La4YMg2 in R-3m / ML-DFT (r2SCAN) / E<sub>form</sub> 0.0 eV atom⁻¹
a-Te<sub>0.63</sub>S<sub>0.24</sub>Ge<sub>0.07</sub>Ga<sub>0.06</sub> / ML-hybrid DFT (HSE06) (remark: a learned potential made the glass) / estimated E<sub>gap</sub> (excl. tail states) 1.4 eV
monoclinic Tm<sub>30</sub>Mn<sub>3</sub>Ir<sub>2</sub>Ru<sub>5</sub> in C2/m, (001) face / ML-DFT (r2SCAN) / DFT-r2SCAN H<sub>2</sub>O adsorption energy -1.0 eV
monoclinic Zn<sub>4</sub>V<sub>2</sub>O<sub>9</sub> in P2<sub>1</sub>, chlorine on the oxygen site / ML-r²SCAN with HSE06 band edges (remark: further charges may be stable) / E(+1/0) - E<sub>VBM</sub> 2.8 eV
Hf3ScIn2N2 in I4/mcm, (112) surface / ML-RPBE / E<sub>ads</sub>(O) from RPBE -2.6 eV
rhombohedral SrSmGdYO<sub>8</sub> in R-3m, (10-11) face / ML-DFT (r2SCAN) / surface energy σ 0.8 J m-2
cubic Cr<sub>2</sub>Pd<sub>6</sub>Se<sub>7</sub>O in P-43m / ML-r²SCAN+D4 / incompressibility 62 GPa
monoclinic Y<sub>2</sub>Ti<sub>4</sub>Si<sub>3</sub>N<sub>3</sub> in C2/c, (42-1) face / ML-DFT (r2SCAN) / S adsorption energy (r2SCAN) -2.8 eV
La2O3 in Pbcn / ML-DFT (r2SCAN) / E<sub>form</sub> -3.6 eV atom⁻¹
a-Se<sub>0.87</sub>Te<sub>0.13</sub> / ML-r²SCAN+rVV10 (remark: a learned potential made the glass) / formation energy 0.1 eV atom⁻¹
monoclinic Ba<sub>2</sub>CoV<sub>2</sub>O<sub>8</sub>(OH) in P2<sub>1</sub>/m / ML-r²SCAN+U / hole eff. mass 13 mₑ
orthorhombic CaGeO<sub>3</sub> in Pnma, antimony on the germanium site / ML-r²SCAN with HSE06 band edges (remark: further charges may be stable) / E(+1/0) - E<sub>VBM</sub> 3.9 eV
PbSnO3 in Ima2, (211) surface, from the bulk band edges / ML-DFT (r2SCAN) / E<sub>vac</sub> − E<sub>VBM</sub> 6.2 eV
cubic Ag<sub>2</sub>ZrTeO<sub>6</sub> in Fm-3m, at 300 K / ML-DFT (r2SCAN) / isotopically pure κ<sub>ph</sub> 5 W/m·K
orthorhombic MgTiN<sub>2</sub> in Pna2<sub>1</sub>, (120) face / ML-r²SCAN+rVV10 / surface energy σ 2.1 J m-2
ScPd<sub>2</sub>Ga on top of CdTe(110) / ML-DFT (r2SCAN) / γ<sub>int</sub> 0.2 J m-2